Estimated by a model fitted to DFT

Ru(i)^+3 in HfSiO4 [I41/amd] (zircon-type) was studied in ML-r2SCAN, where its rate-limiting migration barrier equals 1.42 eV.
Within ML-predicted r2SCAN, N interstitial carrying total charge -1 in SnO2 (rutile) is found to have a migration barrier of 1.54 eV.
Within ML-estimated r2SCAN, the -2 state of O(F) diffusing via V(F) in orthorhombic YF3 is found to have an activation energy for migration of 1.46 eV.
Within estimated r2SCAN, N-site P with an adjacent N vacancy in TiN (rock-salt) is found to have a migration barrier of 3.89 eV.
Within surrogate r2SCAN, Ta on interstitial sites in charge state +3 in tetragonal ZrO2 is found to have a long-range migration barrier of 2.24 eV.
Within surrogate r2SCAN, As_O with a neighbouring V_O [+1] in ZnO [P63mc] (wurtzite) is found to have a hopping barrier for long-range diffusion of 2.18 eV.
Within surrogate r2SCAN, O_int in Al [Fm-3m] (fcc) is found to have a migration energy of 0.96 eV.
Within ML-predicted r2SCAN, the -1 state of Al substituting Zn and migrating via a Zn vacancy in ZnS (zinc-blende) is found to have a migration barrier of 1.72 eV.
Te migration by the interstitial mechanism in BAs [F-43m] (zinc-blende, charge 0) was studied in estimated r2SCAN, where its activation energy for migration equals 1.7 eV.
Interstitial In in the +3 charge state in ZrSiO4 (zircon-type) was studied in ML-r2SCAN, where its migration barrier equals 0.42 eV.
Antimony migration by the interstitial mechanism in Al2O3 [R-3c] (corundum, charge +3) was studied in ML-r2SCAN, where its kinetic barrier to long-range diffusion equals 2.99 eV.
Co_int(+2) in SiC [P63mc] (4H) was studied in ML-r2SCAN, where its migration barrier equals 2.33 eV.